Predictions of a model fitted to DFT for real and hypothetical materials (not simulated directly)

Calculations on amorphous Mo47Si53 with ML-r²SCAN (remark: a learned potential made the glass) yield a mass density of 7.04 g/cm^3.

Calculations on a neutral Al vacancy (V_{Al}) in monoclinic Al3Nb2Na3O11 (C2/m, #12) (Al-rich chemical potentials) with ML-r²SCAN yield an E_form of 12.23 eV.